ML estimates for possibly hypothetical materials (not simulated directly).

| Formula | Symmetry | System | Theory | Result |
|---|---|---|---|---|
| Ga2AlSeO6 | C2/c | at 300 K | ML-r2SCAN+U | isotopically pure lattice thermal conductivity 10.2 W/(m K) |
| monoclinic BaLiSnAs3P2 | C2/m | - | ML-r²SCAN | mean lattice thermal conductivity with one isotope of each element at 300 K by the Boltzmann equation in r2SCAN 2.08 W/(m K) |
| LaInSe2 | Fd-3m | - | ML-r²SCAN | mean lattice thermal conductivity with one isotope of each element at 300 K by the Boltzmann equation in r2SCAN 0.92 W/(m K) |
| rhombohedral Fe2Ni3I4Cl6 | R3 | at a temperature of 300 K | ML-r2SCAN+U+rVV10 | isotopically pure lattice thermal conductivity 1.50 W/(m K) |
| orthorhombic TcAsSe | Pbca | - | ML-r2SCAN+rVV10 | mean lattice thermal conductivity with one isotope of each element at 300 K by the Boltzmann equation in r2SCAN 19.5 W/(m K) |
| monoclinic Ca2ZrO4 | C2/m | at a temperature of 300 K | ML-r²SCAN | isotopically pure lattice thermal conductivity 7.4 W/(m K) |
| K2MnInAs4S4 | P-1 | temperature: 300 | ML-r2SCAN+rVV10 | mean lattice thermal conductivity with one isotope of each element at 300 K by the Boltzmann equation in r2SCAN 0.68 W/(m K) |
| trigonal C14H10IN | P-31m | - | ML-r²SCAN | mean lattice thermal conductivity with one isotope of each element at 300 K by the Boltzmann equation in r2SCAN 1.55 W/(m K) |
| cubic Zn4PoTe3 | P-43m | temperature: 300 | ML-r2SCAN+rVV10 | mean lattice thermal conductivity with one isotope of each element at 300 K by the Boltzmann equation in r2SCAN 11.3 W/(m K) |
| Tl5SrTiNbSe8 | P21/c | - | ML-r2SCAN+rVV10 | mean lattice thermal conductivity with one isotope of each element at 300 K by the Boltzmann equation in r2SCAN 0.275 W/(m K) |
| rhombohedral ordered Ba0.625Ca0.375Te | R-3m | at a temperature of 300 K | ML-r2SCAN+rVV10 | isotopically pure lattice thermal conductivity 3.8 W/(m K) |
| monoclinic Y2O2(O2) | P2_1/c | at a temperature of 300 K | ML-r²SCAN | isotopically pure lattice thermal conductivity 8.9 W/(m K) |
| tetragonal Ba2SrH10WSO14 | I4/m | - | ML-r²SCAN | mean lattice thermal conductivity with one isotope of each element at 300 K by the Boltzmann equation in r2SCAN 1.30 W/(m K) |
| Zn6As2Se3 | I-4m2 | temperature: 300 | ML-r2SCAN+rVV10 | mean lattice thermal conductivity with one isotope of each element at 300 K by the Boltzmann equation in r2SCAN 3.8 W/(m K) |
| cubic KSrHgSb | F-43m | at a temperature of 300 K | ML-r2SCAN+rVV10 | isotopically pure lattice thermal conductivity 0.68 W/(m K) |
| PbY2Si2S8 | Cc | - | ML-r2SCAN+rVV10 | mean lattice thermal conductivity with one isotope of each element at 300 K by the Boltzmann equation in r2SCAN 0.60 W/(m K) |